Surrogate-model predictions

With estimated r²SCAN, we obtain for O migration by the interstitial mechanism in AlAs (F-43m) (zinc-blende, charge -2) a migration barrier of 2.09 eV.